Estimates for ideal, clean interfaces

When P4/nmm PrOBr (001) covered by I4/mmm In (101) is calculated with ML-r2SCAN+rVV10 (remark: this method failed a lab check: work of separation), the work of separation is 0.24 J/m².

When Fm-3m Au (111) covered by Pm-3m HfIr$_3$ (111) is calculated with ML-r2SCAN+rVV10, the work of separation is 3.71 J/m².

We ran ML-r2SCAN+rVV10 on Cmcm LaRh (111) covered by Fm-3m Pt (111) and found that its work of separation is 3.68 J/m².

We ran ML-r2SCAN+rVV10 on Pm-3m YbIn (100) covered by P4/mmm MnPt (110) and found that its work of separation is 2.73 J/m².

When P-3m1 La$_2$O$_3$ (0001) covered by Fm-3m Mg$_2$Sn (110) is calculated with ML-r2SCAN+rVV10, the work of separation is 0.97 J/m².

We ran ML-r2SCAN+rVV10 on C2/m MnPS3(001) on P-3m1 MgO2H2(0001) and found that its work of separation is 0.26 J/m².

We ran ML-r2SCAN+rVV10 on P21212 Pd7Se4(010) on Pm-3m NbIr3(100) and found that its work of separation is 4 J/m².

We ran ML-r2SCAN+rVV10 on I4/mcm Ta$_2$B (001) covered by Im-3m Ta (110) and found that its work of separation is 5.34 J/m².